Estimates for ideal, clean interfaces

With surrogate r²SCAN+rVV10, we obtain for Pm-3m LaSn3(110) on top of P4/nmm AgLaOS(102) (remark: this method failed a lab check: work of separation) an interface separation energy of 1.18 J m⁻².
With surrogate r²SCAN+rVV10, we obtain for P4/mmm MnPt(001) on top of P63/mmc Ru(10-10) an interface separation energy of 4.84 J m⁻².
With surrogate r²SCAN+rVV10, we obtain for Fm-3m SnTe(110) on top of P-4m2 CdZnTe2(112) [zincblende (110)] an interface separation energy of 0.57 J m⁻².
Calculations on Pm-3m VIr3(111) on top of Pbcn Mo2C(010) with surrogate r²SCAN+rVV10 yield an interface separation energy of 5.23 J m⁻².